Approximate values from a learned model for possibly hypothetical materials

## orthorhombic K₂TiO₃ in Pnma
ML-r²SCAN results
average energy of the polar longitudinal-optic modes: 49.8 meV

## trigonal TeMo₃Se₄S₄ in P3m1
ML-r²SCAN+rVV10 and r²SCAN results
average energy of the polar longitudinal-optic modes: 35.0 meV

## pyrochlore Nd₂Sn₂O₇
ML-r²SCAN results
average energy of the polar longitudinal-optic modes: 60.6 meV

## orthorhombic K₃PtSi₄ in Pmmn
ML-r²SCAN results
average energy of the polar longitudinal-optic modes: 15.0 meV

## orthorhombic CuPtRhS₄ in Imma
ML-r²SCAN results
average energy of the polar longitudinal-optic modes: 24.1 meV

## monoclinic Sn₃SiO₅ in P2₁
ML-r²SCAN results
average energy of the polar longitudinal-optic modes: 40.6 meV

## Cs6Sr19Li3P3O32 in P-1
ML-r²SCAN results
average energy of the polar longitudinal-optic modes: 42.3 meV

## triclinic KSr₄GdYAl(BO₃)₆ in P1
ML-r²SCAN results
average energy of the polar longitudinal-optic modes: 51.8 meV

## triclinic BaAlSnH in P1̄
ML-r²SCAN results
average energy of the polar longitudinal-optic modes: 35.0 meV

## Ba7CuNb16O48 in Cm
ML-r²SCAN results
average energy of the polar longitudinal-optic modes: 61.8 meV

## tetragonal Ca₃SiO₅ in P4/ncc
ML-r²SCAN results
average energy of the polar longitudinal-optic modes: 61.9 meV

## rhombohedral La₂O₃ in R32
ML-r²SCAN results
average energy of the polar longitudinal-optic modes: 62.1 meV

## orthorhombic Ag₂ZnGeSe₄ in Pmn2₁
ML-r²SCAN results
average energy of the polar longitudinal-optic modes: 22.4 meV

## triclinic Sr₃Ca₃Si₂O₁₀ in P1̄
ML-r²SCAN results
average energy of the polar longitudinal-optic modes: 55.0 meV

## Mg2Se3S in P1
ML-r²SCAN+rVV10 and r²SCAN results
average energy of the polar longitudinal-optic modes: 32.0 meV

## tetragonal LiYTiO₄ in P4/nmm
ML-r²SCAN results
average energy of the polar longitudinal-optic modes: 75.8 meV